Learned estimates of DFT results for known or invented materials (not calculations)

MnSb2Pd9Au4 (space group No. 221) was studied in ML-r2SCAN, where its bulk modulus equals 157 GPa.